Estimated by a model fitted to DFT

Compound & Symmetry & System & Theory & Remark & Result \\
\hline
m-ZrO$_2$ & - & Be$_{Zr}$–As$_{Zr}$ & ML-hybrid DFT (HSE06) & shallow levels aren't counted & (2+/+) charge transition level above the VBM 0.61 eV \\
3C-SiC & F$\bar{4}$3m, No. 216 & In$_{Si}$–Ge$_{Si}$ & ML-estimated hybrid DFT (HSE06) & shallow levels aren't counted & (0/-) charge transition level above the VBM 0.33 eV \\
GaN & - & Ni$_{Ga}$–Li$_{Ga}$ & ML-predicted hybrid DFT (HSE06) & shallow levels aren't counted & (0/-) charge transition level above the VBM 0.84 eV \\
monoclinic Ga$_2$O$_3$ & - & Sr$_{Ga}$–Mn$_{Ga}$ & estimated hybrid DFT (HSE06) & shallow levels aren't counted & (0/-) charge transition level above the VBM 2.11 eV \\
anatase (TiO$_2$) & - & Ni$_{i}$–Cl$_{O}$ & ML-predicted hybrid DFT (HSE06) & shallow levels aren't counted & (5+/3+) charge transition level above the VBM 0.95 eV \\
zinc-blende SiGe & F$\bar{4}$3m, No. 216 & S$_{Ge}$–Li$_{Ge}$, compositionally ordered alloy & ML-hybrid DFT (HSE06) & shallow levels aren't counted & (+/0) charge transition level above the VBM 0.2 eV \\
AlAs & - & Si$_{Al}$–Nb$_{Al}$ & surrogate hybrid DFT (HSE06) & shallow levels aren't counted & (3+/2+) charge transition level above the VBM 0.26 eV \\
zircon-type HfSiO$_4$ & - & Vac$_{Hf}$–Mn$_{Hf}$ & estimated hybrid DFT (HSE06) & shallow levels aren't counted & (0/-) charge transition level above the VBM 1.65 eV \\
rhombohedral LaAlO3 & R-3c & Ge on Al's site next to Mg on Al's site & ML-hybrid DFT (HSE06) & shallow levels aren't counted & (0/-) charge transition level above the VBM 5.13 eV \\
cubic BAs & F-43m & Mo on B's site next to Ti on B's site & ML-estimated hybrid DFT (HSE06) & shallow levels aren't counted & (3+/2+) charge transition level above the VBM 0.09 eV \\
alpha-Al2O3 & R-3c & Sn on Al's site next to Sn on Al's site & ML-predicted hybrid DFT (HSE06) & shallow levels aren't counted & (2+/0) charge transition level above the VBM 5.11 eV \\
baddeleyite-type HfO$_2$ & - & Fe$_{i}$–Sn$_{Hf}$ & surrogate hybrid DFT (HSE06) & shallow levels aren't counted & (2-/3-) charge transition level above the VBM 5.65 eV \\
α-quartz SiO2 & P3221 & Fe on Si's site next to interstitial F & ML-predicted hybrid DFT (HSE06) & shallow levels aren't counted & (+/0) charge transition level above the VBM 0.36 eV \\
Si2N2O & Cmc21 & C on O's site next to Mo on Si's site & ML-predicted hybrid DFT (HSE06) & shallow levels aren't counted & (2+/+) charge transition level above the VBM 0.61 eV \\
GaAs & - & Mg$_{Ga}$–Cu$_{Ga}$ & estimated hybrid DFT (HSE06) & shallow levels aren't counted & (0/-) charge transition level above the VBM 0.09 eV \\
cubic Sc$_2$O$_3$ & - & Fe$_{i}$–C$_{O}$ & ML-hybrid DFT (HSE06) & shallow levels aren't counted & (0/-) charge transition level above the VBM 3.86 eV \\
AlN & - & O$_{i}$–Ti$_{Al}$ & ML-hybrid DFT (HSE06) & shallow levels aren't counted & (+/-) charge transition level above the VBM 2.35 eV \\
ZrSiO4 & I41/amd & Na on Si's site next to interstitial Fe & ML-predicted hybrid DFT (HSE06) & shallow levels aren't counted & (2-/3-) charge transition level above the VBM 5.67 eV \\
2H-WS2 & P63/mmc & Si on S's site next to interstitial O & estimated hybrid DFT (HSE06) & shallow levels aren't counted & (0/-) charge transition level above the VBM 1.09 eV \\
hexagonal La$_2$O$_3$ & - & C$_{O}$–C$_{O}$ & surrogate hybrid DFT (HSE06) & shallow levels aren't counted & (2+/0) charge transition level above the VBM 3.38 eV \\
hexagonal BN & - & Ge$_{B}$–Al$_{B}$ & surrogate hybrid DFT (HSE06) & shallow levels aren't counted & (+/-) charge transition level above the VBM 3.22 eV \\
2H-MoS$_2$ & P6$_3$/mmc, No. 194 & Zr$_{Mo}$–N$_{S}$ & ML-predicted hybrid DFT (HSE06) & shallow levels aren't counted & (2-/3-) charge transition level above the VBM 1.27 eV \\
HfZrO$_4$ & Pc, No. 7 & W$_{Zr}$–Sc$_{Hf}$, compositionally ordered alloy & ML-estimated hybrid DFT (HSE06) & shallow levels aren't counted & (4-/5-) charge transition level above the VBM 5.5 eV \\
bixbyite Y$_2$O$_3$ & - & O$_{Y}$–Mo$_{Y}$ & ML-predicted hybrid DFT (HSE06) & shallow levels aren't counted & (2-/3-) charge transition level above the VBM 4.47 eV \\